ML estimates for known or invented materials (not calculations)

[ML-r2SCAN+rVV10] amorphous Ge84Fe16 oxynitride with 15% N (remark: a learned potential made the glass): average coordination number of the cations = 4.26